A fitted model's guesses for materials that may not exist (not simulated directly).

1. amorphous Fe-B-P (24 at.% B and 21 at.% P, balance Fe): ML-DFT (r2SCAN) (remark: a learned potential made the glass) average bond length d_avg 2.376 angstrom
2. amorphous indium boron silicon aluminum oxide (B/(In+B+Si+Al) = 0.31, Si/(In+B+Si+Al) = 0.15, Al/(In+B+Si+Al) = 0.08): ML-r2SCAN+rVV10 (remark: a learned potential made the glass) average bond length d_avg 1.900 angstrom
3. amorphous Co-H-N (41 at.% H and 8 at.% N, balance Co, 1.824 g/cc): ML-r2SCAN+rVV10 (remark: a learned potential made the glass) average bond length d_avg 2.080 angstrom
4. amorphous GaAlBON (23.3 at.% Ga, 15.2 at.% Al, 6.3 at.% B, 30.9 at.% O and 24.3 at.% N): ML-r2SCAN+rVV10 (remark: a learned potential made the glass) average bond length d_avg 1.858 angstrom
5. amorphous Hf-Sn-O (cation ratio Hf:Sn = 56:44): ML-r2SCAN+rVV10 (remark: a learned potential made the glass) average bond length d_avg 2.095 angstrom
6. amorphous silicon lanthanum titanium oxide (La/(Si+La+Ti) = 0.27, Ti/(Si+La+Ti) = 0.17): ML-r2SCAN+rVV10 (remark: a learned potential made the glass) average bond length d_avg 2.021 angstrom
7. amorphous Ta57Ge25Hf18 oxide: ML-r2SCAN+rVV10 (remark: a learned potential made the glass) average bond length d_avg 1.946 angstrom
8. amorphous Co63P8Nb16B13: ML-DFT (r2SCAN) (remark: a learned potential made the glass) average bond length d_avg 2.506 angstrom